Q: What does ML-r2SCAN with HSE06's shift give for S0.91Te0.09 glass (remark: a learned potential made the glass; this method failed a lab check)?
A: The predicted Tauc gap is 1.96 eV.

Task: estimate the ML-r2SCAN with HSE06 band edges result for interstitial H in Ca2LaNbO6 (R3) (in the growth that favours it most) (remark: further charges may be stable).
Answer: formation energy with Fermi level in mid gap 0.57 eV